Machine-learning estimates, not calculations

Fd-3m LaMg2(110) deposited on Pnma Pt2Ge3(100); surrogate r²SCAN+rVV10; work of interfacial separation 3.01 J m-2
P4/mmm BaNb7O9(001) deposited on P63/mmc Nb4AlC3(0001); surrogate r²SCAN+rVV10; work of interfacial separation 1.87 J m-2
C2/m Y2Si2O7(110) deposited on Fd-3m C(111); surrogate r²SCAN+rVV10; work of interfacial separation 1.72 J m-2
Pmmn Cu3Al(021) deposited on R-3m Pt3Te4(0001); surrogate r²SCAN+rVV10; work of interfacial separation 1.14 J m-2
Fddd TiSi2(111) deposited on P-6m2 WN(10-10); surrogate r²SCAN+rVV10; work of interfacial separation 1.34 J m-2
Cmcm HfGe2(001) deposited on C2/c LaNbO4(010); surrogate r²SCAN+rVV10 (remark: this method failed a lab check: work of separation); work of interfacial separation 1.09 J m-2
Fm-3m Ni(111) deposited on P4/nmm TmOI(001); surrogate r²SCAN+rVV10 (remark: this method failed a lab check: work of separation); work of interfacial separation 0.79 J m-2
Im-3m Mo(110) on Fm-3m LaBi(100); surrogate r²SCAN+rVV10; work of interfacial separation 2.21 J m-2
Fm-3m PaN(111) deposited on Pm-3m YbHg(111); surrogate r²SCAN+rVV10; work of interfacial separation 2.22 J m-2
Fd-3m TiW(111) [bcc (111)] on Pm-3m PrB6(111); surrogate r²SCAN+rVV10; work of interfacial separation 3.32 J m-2
Pm-3n V3Sn(100) deposited on Fm-3m HfN(100); surrogate r²SCAN+rVV10; work of interfacial separation 3.15 J m-2
R32 Ni3S2(01-12) deposited on Im-3m V(110); surrogate r²SCAN+rVV10; work of interfacial separation 4.11 J m-2
P-3m1 ZrTe2(0001) deposited on P42/nmc HfO2(101); surrogate r²SCAN+rVV10 (remark: this method failed a lab check: work of separation); work of interfacial separation 0.3 J m-2
P-3m1 SrMg2Sb2(0001) deposited on P63/mmc WS2(0001); surrogate r²SCAN+rVV10; work of interfacial separation 0.41 J m-2